tetragonal FeNiPtAu (#119); ML-r2SCAN; degree of spin polarisation at the Fermi energy -53 %
orthorhombic Mn5CrCo6 (#65); ML-r2SCAN; degree of spin polarisation at the Fermi energy 81 %